Rough figures, taken from calculations and perturbed at random

At the approximate HSE level, indium on the hafnium site next to calcium on the hafnium site (In<sub>Hf</sub>–Ca<sub>Hf</sub>) in m-hafnium oxide (remark: the host may rearrange around Ca_Hf–In_Hf(-1); the host may rearrange around Ca_Hf(0)) shows an E<sub>bind</sub> (Ca<sub>Hf</sub><sup>0</sup> + In<sub>Hf</sub><sup>-</sup> -> (Ca<sub>Hf</sub>-In<sub>Hf</sub>)<sup>-</sup>, isolated defects minus complex) of 0.88 eV.

According to approximate HSE, yttrium on the zirconium site next to titanium on the hafnium site (Y<sub>Zr</sub>–Ti<sub>Hf</sub>) in ordered Hf<sub>0.5</sub>Zr<sub>0.5</sub>O<sub>2</sub> (Pc) (alloy with ordered site occupancy) has an E<sub>bind</sub> (Ti<sub>Hf</sub><sup>2-</sup> + Y<sub>Zr</sub><sup>-</sup> -> (Ti<sub>Hf</sub>-Y<sub>Zr</sub>)<sup>3-</sup>, isolated defects minus complex) of -0.09 eV.

At the approximate HSE level, B on Si's site next to a vacancy of Si in 4H-SiC (P63mc) (remark: B_Si–v_Si(-4) may not be converged; B_Si–v_Si can rearrange into a lower defect; v_Si can rearrange into a lower defect) shows an E<sub>bind</sub> (B<sub>Si</sub><sup>-</sup> + v<sub>Si</sub><sup>3-</sup> -> (B<sub>Si</sub>-v<sub>Si</sub>)<sup>4-</sup>, isolated defects minus complex) of -0.9 eV.